RhPCl<sub>2</sub> (space group P3m1, No. 156), (11-20) slab, from the bulk band edges / ML-hybrid DFT (HSE06) / ionization potential 6.99 eV
TiRu(110) on Te(10-10) / ML-r²SCAN+rVV10 with HSE06 band edges (remark: this method failed a lab check) / barrier height Φ<sub>Bn</sub> 0.31 eV
amorphous As78Y22 oxynitride with 9% N / an ML model of a learned potential / specific mass 4.14 g/cm3
Tl<sub>2</sub>MgSiSe<sub>4</sub> (space group I-42m, No. 121) / ML-r²SCAN+rVV10 / m<sub>h</sub> 0.59 m0
Sr<sub>2</sub>TiO<sub>4</sub>(001)/Nb<sub>2</sub>O<sub>5</sub>(100) interface / ML-r²SCAN+rVV10 with HSE06 band edges / valence band offset of Sr<sub>2</sub>TiO<sub>4</sub> with respect to Nb<sub>2</sub>O<sub>5</sub> 0.32 eV
HgZnS (Hg fraction 0.375)/Zn<sub>0.875</sub>Cd<sub>0.125</sub>Se<sub>0.9375</sub>Te<sub>0.0625</sub> heterojunction, strained to Ge (110) / ML-HSE06+SOC (remark: this method failed a lab check) / conduction band offset of Zn<sub>0.875</sub>Cd<sub>0.125</sub>Se<sub>0.9375</sub>Te<sub>0.0625</sub> with respect to Hg<sub>0.375</sub>Zn<sub>0.625</sub>S 0.70 eV
lead aluminum oxide (PbAl<sub>2</sub>O<sub>4</sub>) (space group Amm2, No. 38) / ML-DFT (r2SCAN) / rigidity modulus 43.0 GPa
intermetallic Rh<sub>2</sub>TaGa (space group P4/mmm, No. 123), (102) slab / ML-DFT (r2SCAN) / work function Φ 4.74 eV
Si<sub>2</sub>As<sub>3</sub>S<sub>10</sub> (space group P1, No. 1) / ML-r²SCAN+rVV10 / compression modulus 16.5 GPa
HfN(100) on a NaCl(100) substrate / ML-r²SCAN+rVV10 (remark: this method failed a lab check) / interface separation energy 0.46 J m-2
BiGa0.25Al0.75O3/Bi0.5La0.5ScO3 heterojunction, (001) orientation, at the in-plane lattice constant of Ca0.5Pb0.5SnO3 / an ML model of a dielectric-dependent hybrid+SOC (remark: this method failed a lab check) / conduction band offset of La<sub>0.5</sub>Bi<sub>0.5</sub>ScO<sub>3</sub> with respect to BiAl<sub>0.75</sub>Ga<sub>0.25</sub>O<sub>3</sub> 1.01 eV
PbTiO<sub>3</sub>/PbHf<sub>0.25</sub>Ge<sub>0.75</sub>O<sub>3</sub> heterojunction, strained to NdGaO<sub>3</sub> (001) / an ML model of a dielectric-dependent hybrid+SOC (remark: this method failed a lab check) / conduction band offset of PbHf<sub>0.25</sub>Ge<sub>0.75</sub>O<sub>3</sub> with respect to PbTiO<sub>3</sub> 0.40 eV
KBiPO<sub>4</sub>·H<sub>2</sub>O (space group Pmn2<sub>1</sub>, No. 31), (010) slab, from the bulk band edges / ML-hybrid DFT (HSE06) / ionization potential 5.55 eV
intermetallic Ti<sub>2</sub>VMg (space group Cmcm, No. 63), (041) slab / ML-DFT (r2SCAN) / surface formation energy 1.64 J m-2
P21/m TaS3(10-1) on Cmc21 Ag5SbS4(010) / ML-r²SCAN+rVV10 (remark: this method failed a lab check) / interface separation energy 0.26 J m-2
MgSnAsP (space group I212121) / ML-hybrid DFT (HSE06) / high-frequency dielectric constant ε<sub>∞</sub> 8.5
calcium manganese selenide (CaMnSe<sub>2</sub>) (space group P3m1, No. 156), (11-21) slab / ML-r²SCAN+rVV10 / ionization potential 4.91 eV
interface between RhBi and Ge(100) / ML-DFT (r2SCAN) / energy per unit interface area 0.25 J m-2
interface between V<sub>2</sub>C and O-terminated diamond(110) / ML-DFT (r2SCAN) / energy per unit interface area -1.78 J m-2
La<sub>0.5</sub>Y<sub>0.5</sub>GaO<sub>3</sub>/SrSnO<sub>3</sub> heterojunction, strained to SrTiO<sub>3</sub> (001) / an ML model of a dielectric-dependent hybrid+SOC (remark: this method failed a lab check) / valence band offset of La<sub>0.5</sub>Y<sub>0.5</sub>GaO<sub>3</sub> with respect to SrSnO<sub>3</sub> 0.61 eV
lithium lead chloride (LiPb<sub>3</sub>Cl<sub>7</sub>) (space group Cmcm, No. 63) / ML-hybrid DFT (HSE06) / estimated E<sub>gap</sub> 4.27 eV
a-Ge<sub>21</sub>Te<sub>59</sub>Se<sub>20</sub> / ML-DFT (r2SCAN) (remark: a learned potential made the glass) / static relative permittivity ε<sub>r</sub> 21.3
P-3m1 SnS2(0001) on P-421m AgYTe2(100) / ML-r²SCAN+rVV10 (remark: this method failed a lab check) / interface separation energy 0.14 J m-2
Mg<sub>4</sub>NpTi<sub>2</sub>IrO<sub>13</sub> (space group Cmce, No. 64) / ML-DFT (r2SCAN) / m<sub>e</sub>* 8.7 m0
Mg<sub>2</sub>SiO<sub>4</sub>(100)/Os(0001) interface / ML-r²SCAN+rVV10 with HSE06 band edges / barrier height Φ<sub>Bn</sub> 3.66 eV
strontium zinc germanide (Sr<sub>8</sub>Zn<sub>2</sub>Ge) (space group C2/m, No. 12) / ML-DFT (r2SCAN) / estimated E<sub>gap</sub> 0.00 eV
BaSn(AsO4)2 (space group P-3), at 300 K / ML-DFT (r2SCAN) / lattice contribution to thermal conductivity in the isotopically pure limit 1.65 W m-1 K-1
ZnBe(HfN<sub>2</sub>)<sub>2</sub> (space group I-42d, No. 122) / ML-r²SCANh (remark: without LO-TO splitting) / ω<sub>max</sub>(Γ) 796 1/cm
Cr(110) on Ca-ended CaZrO3(010) (orthorhombic perovskite structure) / ML-r²SCAN+rVV10 with HSE06 band edges / barrier height Φ<sub>Bn</sub> 1.34 eV
Sb5VO15 (space group P-1), (100) surface / ML-DFT (r2SCAN) / surface formation energy 1.00 J m-2
Si0.84375Ge0.15625/Si0.15625Ge0.84375 on Ge(001) / ML-HSE06+SOC (remark: this method failed a lab check) / valence band offset of Si<sub>0.84375</sub>Ge<sub>0.15625</sub> with respect to Si<sub>0.15625</sub>Ge<sub>0.84375</sub> -0.34 eV
amorphous 46.2ZrO<sub>2</sub>·44HfO<sub>2</sub>·9.9Y<sub>2</sub>O<sub>3</sub> / ML-DFT (r2SCAN) (remark: a learned potential made the glass) / static relative permittivity ε<sub>r</sub> 21.3